Machine-learning estimates for materials that may not exist (not simulated directly).

We ran ML-r²SCAN+rVV10 with HSE06 band edges on Li on Cd's site in HgCd2Se2S (Cmc21) (remark: further charges may be stable) and found that its transition level above valence band (0/-1) is 0.05 eV.
When a K substitutional on Sr in SrSi2O5 (C2/c) is calculated with ML-r²SCAN with HSE06 band edges (remark: further charges may be stable), the transition level above valence band (0/-1) is 1.53 eV.
When Sb on Se's site in K2PdSe2 (Cmc21) is calculated with ML-r²SCAN with HSE06 band edges (remark: further charges may be stable), the transition level above valence band (0/-1) is 1.27 eV.
We ran ML-HSE06 on H vacancy in BaBeNH3 (Pnma) (remark: further charges may be stable) and found that its transition level above valence band (0/-1) is 3.22 eV.
When P on the Al site in AlInP2 (Cm) is calculated with ML-r²SCAN with HSE06 band edges (remark: further charges may be stable), the transition level above valence band (0/-1) is 1.98 eV.
When a H substitutional on Se in InAsSe4 (I-4) is calculated with ML-r²SCAN+rVV10 with HSE06 band edges (remark: further charges may be stable), the transition level above valence band (0/-1) is 0.98 eV.
When H in an interstitial position in copper vanadium telluride (P-43m) is calculated with ML-r²SCAN+rVV10 with HSE06 band edges (remark: further charges may be stable), the transition level above valence band (0/-1) is 0.67 eV.
We ran ML-HSE06 on I vacancy in C10H14Cu2I2N4Se2 (P21/c) (remark: further charges may be stable) and found that its transition level above valence band (0/-1) is 2.69 eV.
When a Eu substitutional on In in InAsS4 (I-4) is calculated with ML-HSE06 (remark: further charges may be stable), the transition level above valence band (0/-1) is 1.48 eV.
When Y on the Se site in YAgSe2 (I-42d) is calculated with ML-HSE06 (remark: further charges may be stable), the transition level above valence band (0/-1) is 2.03 eV.
When Mg on the Ge site in MgRb2GeS4 (I-4) is calculated with ML-HSE06 (remark: further charges may be stable), the transition level above valence band (0/-1) is 1.24 eV.
We ran ML-HSE06 on a P substitutional on Ge in ZrMg2CaGe2O9 (P212121) (remark: further charges may be stable) and found that its transition level above valence band (0/-1) is 5.29 eV.
When Cr on Te's site in Te2SO7 (Pmn21) is calculated with ML-r²SCAN+rVV10 with HSE06 band edges (remark: further charges may be stable), the transition level above valence band (0/-1) is 1.83 eV.
We ran ML-r²SCAN with HSE06 band edges on an O-site vacancy in OsURbO6 (Imma) (remark: further charges may be stable) and found that its transition level above valence band (0/-1) is 1.51 eV.
When P vacancy in GaP (R3m) is calculated with ML-HSE06 (remark: further charges may be stable), the transition level above valence band (0/-1) is 1.24 eV.
We ran ML-HSE06 on a Mg substitutional on Al in Rh2O3(II)-type aluminium oxide (remark: further charges may be stable) and found that its transition level above valence band (0/-1) is 0.95 eV.
We ran ML-HSE06 on an O-site vacancy in Hf2Al2Mg2O9 (Pbcn) (remark: further charges may be stable) and found that its transition level above valence band (0/-1) is 6.24 eV.
When a Sb-site vacancy in AgBa2Sb (Fm-3m) is calculated with ML-r²SCAN with HSE06 band edges (remark: further charges may be stable), the transition level above valence band (0/-1) is 0.59 eV.
We ran ML-r²SCAN+rVV10 with HSE06 band edges on a Fe substitutional on Al in Al2Ag2Te3S (C2) (remark: further charges may be stable) and found that its transition level above valence band (0/-1) is 0.91 eV.
We ran ML-r²SCAN+rVV10 with HSE06 band edges on Sb vacancy in Sb3AsO6 (P21/m) (remark: further charges may be stable) and found that its transition level above valence band (0/-1) is 0.82 eV.
We ran ML-HSE06 on Se on the Cu site in Cu6Zr2Hf4Sr3Se18 (P21/c) (remark: further charges may be stable) and found that its transition level above valence band (0/-1) is 0.72 eV.
When an Al substitutional on Sn in SnCdAg2SeS3 (Cm) is calculated with ML-r²SCAN+rVV10 with HSE06 band edges (remark: further charges may be stable), the transition level above valence band (0/-1) is 0.06 eV.
When an As substitutional on Ge in AlCuGeS4 (I-4) is calculated with ML-r²SCAN with HSE06 band edges (remark: further charges may be stable), the transition level above valence band (0/-1) is 1.73 eV.
When Ga on Pd's site in Fr2Pd3Se4 (Fmmm) is calculated with ML-HSE06 (remark: further charges may be stable), the transition level above valence band (0/-1) is 1.15 eV.